Surrogate-model predictions for possibly hypothetical materials.

Q: What does ML-r²SCAN+U give for Na2MoSe3N2O16 (R3m)?
A: The largest on-site spin moment (sphere-integrated) is 0.82 μB.

Q: What does ML-DFT (r2SCAN) give for NbCoAs (Pnma, no. 62)?
A: The largest on-site spin moment (sphere-integrated) is 0.85 μB.

Q: What does ML-DFT (r2SCAN) give for TiV$_{2}$Cu (P4mm, no. 99)?
A: The largest on-site spin moment (sphere-integrated) is 1.54 μB.

Task: estimate the ML-DFT (r2SCAN) result for Mn$_{4}$CrGa (C2/m, no. 12).
Answer: largest on-site spin moment (sphere-integrated) 3.66 μB

Q: What does ML-r²SCAN+rVV10 give for La$_{2}$AuCo (R3m, no. 160)?
A: The largest on-site spin moment (sphere-integrated) is 1.32 μB.

Q: What does ML-DFT (r2SCAN) give for Sc$_{2}$TaCo (Cmcm, no. 63)?
A: The largest on-site spin moment (sphere-integrated) is 0.68 μB.

Q: What does ML-DFT (r2SCAN) give for Ce3Mn2Te4Pt6 (P4/nmm)?
A: The largest on-site spin moment (sphere-integrated) is 4.17 μB.

Task: estimate the ML-DFT (r2SCAN) result for BaFeAl11 (C2/m).
Answer: largest on-site spin moment (sphere-integrated) 2.12 μB

Task: estimate the ML-DFT (r2SCAN) result for NaGdW$_{2}$O$_{8}$ (C2/c, no. 15).
Answer: largest on-site spin moment (sphere-integrated) 6.87 μB

Q: What does ML-DFT (r2SCAN) give for RuHf3 (Imm2)?
A: The largest on-site spin moment (sphere-integrated) is 0.20 μB.

Q: What does ML-DFT (r2SCAN) give for NiRu$_{3}$ (Pmmn, no. 59)?
A: The largest on-site spin moment (sphere-integrated) is 0.38 μB.

Q: What does ML-r²SCAN+U+rVV10 give for CsFe$_{2}$I$_{8}$ (C2/m, no. 12)?
A: The largest on-site spin moment (sphere-integrated) is 3.92 μB.

Q: What does ML-DFT (r2SCAN) give for Mg4Cr4Bi4S3O21 (P-31c)?
A: The largest on-site spin moment (sphere-integrated) is 2.33 μB.

Q: What does ML-DFT (r2SCAN) give for Rh$_{3}$CoTa$_{4}$ (I4/mmm, no. 139)?
A: The largest on-site spin moment (sphere-integrated) is 1.56 μB.

Q: What does ML-DFT (r2SCAN) give for La$_{5}$MnPt$_{6}$ (Immm, no. 71)?
A: The largest on-site spin moment (sphere-integrated) is 4.23 μB.

Task: estimate the ML-DFT (r2SCAN) result for Ta$_{2}$Ni (Fmmm, no. 69).
Answer: largest on-site spin moment (sphere-integrated) 0.25 μB

Q: What does ML-DFT (r2SCAN) give for V$_{5}$Zn$_{2}$ (I4/mmm, no. 139)?
A: The largest on-site spin moment (sphere-integrated) is 1.26 μB.

Q: What does ML-DFT (r2SCAN) give for TiZnRuRh (F-43m, no. 216)?
A: The largest on-site spin moment (sphere-integrated) is 0.31 μB.

Q: What does ML-DFT (r2SCAN) give for YZrMn$_{2}$Si$_{2}$ (Pmma, no. 51)?
A: The largest on-site spin moment (sphere-integrated) is 3.34 μB.

Task: estimate the ML-DFT (r2SCAN) result for RbMnAs3S6 (Immm).
Answer: largest on-site spin moment (sphere-integrated) 4.30 μB

Q: What does ML-DFT (r2SCAN) give for TiFe$_{2}$Ga$_{2}$C (P4/mmm, no. 123)?
A: The largest on-site spin moment (sphere-integrated) is 2.06 μB.

Q: What does ML-r²SCAN+rVV10 give for CsMnYSe$_{3}$ (Cmcm, no. 63)?
A: The largest on-site spin moment (sphere-integrated) is 4.12 μB.

Task: estimate the ML-r²SCAN+U result for MnFe$_{4}$Sb$_{7}$O$_{21}$ (P1, no. 1).
Answer: largest on-site spin moment (sphere-integrated) 4.06 μB

Q: What does ML-DFT (r2SCAN) give for Zr$_{3}$Nb$_{9}$Cu$_{2}$Mo$_{4}$ (P2$_{1}$, no. 4)?
A: The largest on-site spin moment (sphere-integrated) is 0.31 μB.